A fitted model's guesses (not first-principles results).

Calculations on Sr3Ag2Ti2 in C2/m with ML-r2SCAN meta-GGA yield an unscreened plasma frequency of 1.8 eV.
Calculations on OAg6Si6 in Immm with ML-r2SCAN meta-GGA yield an unscreened plasma frequency of 3.5 eV.
With ML-r2SCAN meta-GGA, we obtain for Y2Au12Ge7 in P-3 an unscreened plasma frequency of 3.4 eV.
Calculations on La2Ir2Cu in Immm with ML-r2SCAN meta-GGA yield an unscreened plasma frequency of 3.7 eV.
Calculations on Ti2AlN MAX phase with ML-r2SCAN, from the Fermi surface yield a ⟨ωp⟩ of 3.9 eV.
With ML-r2SCAN meta-GGA, we obtain for Y8C3NSe4 in P6/m an unscreened plasma frequency of 2.2 eV.
With ML-r2SCAN meta-GGA, we obtain for La2Cu4AgAl3 in P-4m2 an unscreened plasma frequency of 4.2 eV.
Calculations on YPd2SiP in I4mm with ML-r2SCAN meta-GGA yield an unscreened plasma frequency of 4.9 eV.
Calculations on SrMgGaIn2 in I-4m2 with ML-r2SCAN meta-GGA yield an unscreened plasma frequency of 4.3 eV.
With ML-r2SCAN meta-GGA, we obtain for Cs3Hf6Cu12Ag7Au9 in P1 an unscreened plasma frequency of 2.8 eV.
With ML-r2SCAN meta-GGA, we obtain for LaRh2As in Cmcm an unscreened plasma frequency of 3.1 eV.
With ML-r2SCAN meta-GGA, we obtain for Nd6Mg20In3 in R-3m an unscreened plasma frequency of 2.4 eV.